- Ba6Si2Sb in Immm: ML-r²SCAN ħω_p 1.1 eV
- Ni3Ga7Sn4 in C2/m: ML-r²SCAN ħω_p 5.0 eV